ML estimates for known or invented materials:

Calculations on Ba3SnS4 in P4/mmm with ML-HSE06 yield an ε∞ of 6.74. Calculations on a PtSi3/amorphous ZrO2 gate stack, with 4.5 interfacial O atoms per nm² with ML-r2SCAN (remark: a learned potential made the glass; this method failed a lab check) yield an effective gate work function φm,eff of 3.86 eV. With ML-r2SCAN+rVV10, we obtain for a (131)-oriented surface of TiV2S4 in C2/m an E_surf of 0.81 J/m^2. Calculations on the InP/Zn0.3125Cd0.1875Mg0.5Se interface, pseudomorphic on InP(001) with ML-HSE06 + SOC (remark: this method failed a lab check) yield a valence band lineup (InP measured from Zn0.3125Cd0.1875Mg0.5Se) of 0.81 eV. With ML-r2SCAN+rVV10, we obtain for a (22-3)-oriented surface of MgZnBeO3 in Cc an E_surf of 1.50 J/m^2. With ML-r2SCAN with HSE06 band edges, we obtain for a Cl dopant on an O site (Cl_O) in low-BaSi2O5 (remark: further charges may be stable) a (+1/0) CTL above the VBM of 4.96 eV. Calculations on Ti on Hf's site in HfSiO4 in I41/amd with ML-r2SCAN (remark: further charges may be stable) yield a (0/−1) CTL above the VBM of 3.91 eV. Calculations on a (11-23)-oriented surface of Hg2Ti7O16 in R-3 (from the bulk band edges) with ML-r2SCAN yield a VBM depth below vacuum of 7.06 eV. With ML-r2SCAN, we obtain for TiRu2Se2 in I4/mcm a free-carrier plasma frequency of 2.86 eV. Calculations on the AlSb0.8125As0.1875/InP interface, pseudomorphic on GaAs(001) with ML-HSE06 + SOC (remark: this method failed a lab check) yield a valence band lineup (AlAs0.1875Sb0.8125 measured from InP) of 0.87 eV. With ML-HSE06 + SOC, we obtain for the ZnTe0.5Se0.5/AlP interface, pseudomorphic on InAs(110) (remark: this method failed a lab check) a conduction band lineup (AlP measured from ZnSe0.5Te0.5) of -0.31 eV. With ML-r2SCAN+rVV10 with HSE06 band edges, we obtain for P63/mmc Co(0001) on P-421m BaS3(001) (remark: this method failed a lab check) an n-type Schottky barrier height of 0.95 eV. Calculations on Gd24Ga7ScO48 in Cm with ML-r2SCAN yield an estimated band-gap energy of 4.09 eV. With ML-HSE06, we obtain for amorphous Si87Mg13 oxide (remark: a learned potential made the glass) an estimated Eg including tail states of 5.82 eV. With ML-r2SCAN+rVV10 with HSE06 band edges, we obtain for the ThNi2(10-11) (P6/mmm)/PtP2(110) (Pa-3) contact (remark: this method failed a lab check) an n-type Schottky barrier height of 1.03 eV. Calculations on Fm-3m Xe(111) on P42/mnm SnO2(100) with ML-r2SCAN+rVV10 with HSE06 band edges yield a valence band lineup (Xe measured from SnO2) of 1.03 eV. With ML-PBEsol, we obtain for SrNiGe2 in R-3m an estimated band-gap energy of 0.00 eV. With ML-HSE06, we obtain for La17Ga4Sn9N33 in F-43m an estimated band-gap energy of 2.13 eV. Calculations on migration of the Cu interstitial in CaCu2Zn4 in I4/mmm (path: the easiest) with ML-r2SCAN on a learned potential's paths yield an activation barrier for hopping of 0.21 eV. With ML-r2SCAN, we obtain for La2AlGe6 in Pmmm an estimated band-gap energy of 0.00 eV. With ML-r2SCAN+rVV10, we obtain for a-HfO2-Al2O3-SiO2-ZrO2 (molar ratio 47.6:19:17.9:15.5) (remark: a learned potential made the glass) a Young modulus of 134 GPa. Calculations on GdNbTe4 in Imm2 with ML-HSE06 yield an estimated band-gap energy of 0.00 eV. Calculations on a (311)-oriented surface of HgGa6GeSb8 in F-43m with ML-r2SCAN yield an E_surf of 0.56 J/m^2. With ML-r2SCAN, without spin-orbit coupling, over all directions, we obtain for ZnBeSe2 in I-42d an electron effective mass m* of 0.30 m0.